{"formula": "Mg3RhAl", "sg": "C2/m", "xc": "ML-r²SCAN", "predicted bandgap [eV]": 0.0}
{"formula": "interface between strontium monosilicide and zinc sulfide (110)", "xc": "ML-r²SCAN with HSE06 band edges", "remark": "this method failed a lab check", "φ_Bn [eV]": 0.8}
{"formula": "interface between crystalline MnTiN2 and zirconia", "xc": "ML-r²SCAN", "remark": "a learned potential made the glass; this method failed a lab check", "effective metal work function [eV]": 3.9}
{"formula": "Cs6Ge2TeSe3S4", "sg": "P-1", "xc": "ML-GW (G0W0 from r²SCAN)", "predicted bandgap [eV]": 3.5}